Output of a DFT surrogate (not first-principles results):

[ML-r²SCAN] Pt2Sc3Zn9 in Immm, #71: 11 component of the elastic stiffness tensor in Voigt notation = 169 GPa
[ML-r²SCAN] Co4GaHf in F-43m, #216: 11 component of the elastic stiffness tensor in Voigt notation = 205 GPa
[ML-r²SCAN] AcC4Mn2Si2W6 in Amm2, #38: 11 component of the elastic stiffness tensor in Voigt notation = 372 GPa
[ML-r²SCAN] Bi2MgO4 in P4/ncc, #130: 11 component of the elastic stiffness tensor in Voigt notation = 78 GPa